Estimated by a model fitted to DFT

At the ML-r2SCAN+rVV10 level, I4/mcm Hf2Ge(112) on P-31c Ti3O(10-10) shows a work of separation of 3.71 J/m².

At the ML-r2SCAN+rVV10 level, P63/mmc MoTe2(0001) on Pnnm RuSb2(110) shows a work of separation of 0.35 J/m².

At the ML-r2SCAN+rVV10 level, hexagonal Ti2GaC (0001)/cubic Cu3VS4 (110) (remark: this method failed a lab check: work of separation) shows a work of separation of 2.84 J/m².

At the ML-r2SCAN+rVV10 level, cubic BaMoO3 (111)/3C-Ag (100) shows a work of separation of 2.04 J/m².

At the ML-r2SCAN+rVV10 level, body-centered cubic Nb (100)/tetragonal In2S3 (001) (remark: this method failed a lab check: work of separation) shows a work of separation of 3.31 J/m².

At the ML-r2SCAN+rVV10 level, hexagonal NbSe2 (0001)/3C-Ag (110) shows a work of separation of 1.24 J/m².

At the ML-r2SCAN+rVV10 level, cubic RuAl (100)/cubic K2Se (111) (remark: this method failed a lab check: work of separation) shows a work of separation of 1.12 J/m².

According to ML-r2SCAN+rVV10, orthorhombic perovskite CaMnO3 (010)/rhombohedral Ga2O3 (01-12) has a work of separation of 2.86 J/m².

At the ML-r2SCAN+rVV10 level, hexagonal MgB2 (10-10)/orthorhombic Pd2B (101) shows a work of separation of 3.12 J/m².

According to ML-r2SCAN+rVV10, Ni(111) on W2B(101) (CuAl2 structure) (remark: this method has passed no lab check, and failed one on pairs that react) has a work of separation of 5.01 J/m².

At the ML-r2SCAN+rVV10 level, ε-Ni3N (0001)/cubic CdS (111)A (remark: this method failed a lab check: work of separation) shows a work of separation of 1.86 J/m².

At the ML-r2SCAN+rVV10 level, cubic ZrMo2 (111)/trigonal TiS2 (0001) (remark: this method failed a lab check: work of separation) shows a work of separation of 2.84 J/m².

At the ML-r2SCAN+rVV10 level, tetragonal Cu2ZnGeS4 (001)/spinel MgSc2S4 (100) shows a work of separation of 0.71 J/m².

At the ML-r2SCAN+rVV10 level, tetragonal NbAs (001)/cubic Ge (111) (remark: this method failed a lab check: work of separation) shows a work of separation of 3.2 J/m².

At the ML-r2SCAN+rVV10 level, cubic SrHg (110)/cubic TaN (100) shows a work of separation of 1.29 J/m².

At the ML-r2SCAN+rVV10 level, cubic LaCd (111)/tetragonal NbPd3 (112) shows a work of separation of 2.67 J/m².